Estimated by a model fitted to DFT

Compound, System, Method, Activation energy for migration [eV]
ZrO2, "-1 state of interstitial B atoms, monoclinic", surrogate r2SCAN, 1.67